Learned estimates of DFT results for real and hypothetical materials

With ML-r2SCAN+rVV10, we obtain for a film of Ti(0001) on Al-ended 211 MAX-structured Ta2AlC(0001) an interface distance d_int of 2.29 Å.
Calculations on a film of Ag(111) on MoSi-ended A15-structured Mo3Si(001) with ML-r2SCAN+rVV10 yield an interface distance d_int of 2.13 Å.
With ML-r2SCAN+rVV10, we obtain for a film of Ni(111) on orthorhombic perovskite-structured CaTiO3(001) an interface distance d_int of 1.63 Å.
With ML-r2SCAN+rVV10, we obtain for Pb(001) on HfN(110) (rock salt structure) an interface distance d_int of 2.49 Å.